Estimates for ideal, clean interfaces

formula  method  W_sep [J/m2]
P4_2/mnm RuO2(100)/Pbcn W2C(101)  ML-estimated r²SCAN+rVV10  4.18